Rough figures, taken from calculations and perturbed at random

formula & space group & case & theory & remark & result \\
\hline
S1 Zn1 & No. 216 & migration of the nickel interstitial, zinc-blende, q = +1, unpaired electrons: 1 & approximate DFT-r2SCAN & The lowest form's or the saddle's largest moves, in the smaller cell and then in HSE06, add up to over 0.8 Å, so HSE06's value is less sure & migration energy (Em) for three-dimensional transport 0.89 eV \\
ordered In0.5Ga0.5As & No. 115 & migration of the magnesium interstitial, ordered zinc-blende, q = +2 & approximate DFT-r2SCAN & - & migration energy in the (0 0 1) plane 0.71 eV \\